# Approximate values from a learned model for possibly hypothetical materials

orthorhombic Y3AlO2 [#71] was studied in ML-r2SCAN+rVV10, where its Pugh ratio (K/G) equals 1.66.

Within ML-r2SCAN+U, tetragonal Sr2MnTi2O7 [#113] is found to have a Pugh ratio (K/G) of 2.71.

Within ML-r2SCAN, monoclinic Ba3LaY2Rh2 [#11] is found to have a Pugh ratio (K/G) of 2.11.

Within ML-r2SCAN, Sr4Al3V5W3 [P-1] is found to have a Pugh ratio (K/G) of 1.81.

Within ML-r2SCAN, monoclinic La2Pr2ThMnS9 [#14] is found to have a Pugh ratio (K/G) of 2.18.

cubic Sc6Zr23 [#225] was studied in ML-r2SCAN, where its Pugh ratio (K/G) equals 2.04.

Within ML-r2SCAN+rVV10, monoclinic KPrSiS4 [#4] is found to have a Pugh ratio (K/G) of 1.73.

Within ML-r2SCAN, monoclinic Y6GeAs3S2 [#12] is found to have a Pugh ratio (K/G) of 1.44.

tetragonal YPd5Ga2 [#139] was studied in ML-r2SCAN, where its Pugh ratio (K/G) equals 2.59.

Within ML-r2SCAN, Hf6C5Ni [C2/m] is found to have a Pugh ratio (K/G) of 1.49.

Within ML-r2SCAN, hexagonal MgPt5 [#191] is found to have a Pugh ratio (K/G) of 2.72.

Within ML-r2SCAN, orthorhombic Ta4Nb4Ag [#57] is found to have a Pugh ratio (K/G) of 3.42.

Zr3CuAg2Bi3 [P-62m] was studied in ML-r2SCAN, where its Pugh ratio (K/G) equals 2.89.

Within ML-r2SCAN, MnNiAu [Cm] is found to have a Pugh ratio (K/G) of 2.67.

Within ML-r2SCAN, tetragonal Ba2Sc2Sn2O [#139] is found to have a Pugh ratio (K/G) of 1.45.

Within ML-r2SCAN+rVV10, Sc5Ga2Te [I4/mcm] is found to have a Pugh ratio (K/G) of 1.73.